In place of calculations or measurements, all entries below give a machine-learned model's estimate of what the named method would yield. Some random noise has been added.

Evaluating the trapping energy (energy released when the neutral cluster binds one more neutral interstitial) for interstitial B attached to the vacancy-centred Sb2V cluster in Si with surrogate HSE06 gives 6.4 eV.
The value we adopt for the surrogate r2SCAN segregation energy (best interface site versus semiconductor bulk, negative values favour pile-up) of an interface between Pd5B2 and Si(111) containing interstitial Li (remark: an idealized interface) is about -1.39 eV.
For a single Na interstitial trapped by a monovacancy with four Sn substituted in its first shell in germanium, surrogate HSE06 gives the interstitial detachment energy (cost of moving the added interstitial far from the cluster, all species neutral) as 1.0 eV.
The surrogate r2SCAN result for the work of separation (relaxed, with the impurity staying on whichever surface gives the lower energy) of the Au(111)/baryte-type BaSO4(100) stack with Mg at 0.87 monolayer coverage between the layers (remark: not checked against measurements) is about 0.3 J/m2.
If you need the separation energy per unit area (after relaxation, impurity kept on the side that minimizes the energy) for Ru(0001) bonded to B-ended aluminium diboride-type ScB2(11-21) with 2.4 atoms/nm² of B in between (remark: this method has passed no lab check, and failed one on pairs that react), surrogate r2SCAN+rVV10 gives about 5.4 J/m2.
This section concerns the Ni_i defect at the amorphous TaYO4/Si(001) interface (remark: an idealized interface; a learned potential made the glass), whose bulk-to-interface segregation energy in surrogate r2SCAN is -0.1 eV.
Property: binding energy (cost of moving the two defects far apart, all species neutral); system: the nearest-neighbour configuration of the W interstitial and C on the Si sublattice in SiGe (F-43m); surrogate HSE06 value: 0.4 eV.
Modelling the complex formed when a single Mo interstitial joins the Sn3V complex in germanium (remark: all defects neutral) with surrogate HSE06, one finds that the interstitial-to-cluster binding energy is about 2.2 eV.
The surrogate r2SCAN+rVV10 functional places the work of separation after relaxation for a film of Ru(0001) on MgGa2O4(001) (spinel structure) with 1/4 ML of F at the interface (remark: this method failed a lab check: a work of adhesion's change between two substrates) at 0.7 J/m2.
In the surrogate HSE06 description of the first-neighbour pair formed by interstitial Pd and the Cl interstitial in Si, the neutral binding energy (referenced to the two isolated neutral defects, positive if pairing is favoured) is 0.6 eV.
Applied to the Hf_i defect placed at the WSi2-on-Si(001) interface (remark: an idealized interface), surrogate r2SCAN gives the segregation energy (final minus initial energy as the dopant leaves the semiconductor interior for the best interface site) as -3.0 eV.
Our surrogate r2SCAN estimate of the relaxed adhesion energy (work per area to split the interface, minimized over which surface keeps the impurity) for the Au(111)/wolframite-type MgWO4(010) interface with 5.1e14 atoms/cm² of H (remark: not checked against measurements) is about 0.1 J/m2.
If you need the binding energy (cost of moving the two defects far apart, all species neutral) for Cr occupying one Zr site as a nearest neighbour of the N interstitial in monoclinic ZrO2, surrogate HSE06 gives 2.01 eV.
